{"formula": "cubic BaSrAgSb", "sg": "No. 216", "xc": "ML-r2SCAN shifted to the HSE06 gap + SOC", "α_direct at λ = 589 nm [per μm]": 45.0}
{"formula": "orthorhombic C5H8ClNO3", "sg": "No. 19", "xc": "ML-r2SCAN+rVV10 shifted to the HSE06 gap", "α_direct at λ = 589 nm [per μm]": 0.0}
{"formula": "rhombohedral BiBO3", "sg": "No. 161", "xc": "ML-r2SCAN shifted to the HSE06 gap", "α_direct at λ = 589 nm [per μm]": 0.0}
{"formula": "orthorhombic LiCeBiSe4", "sg": "No. 74", "xc": "ML-r2SCAN+rVV10 shifted to the HSE06 gap", "α_direct at λ = 589 nm [per μm]": 9.7}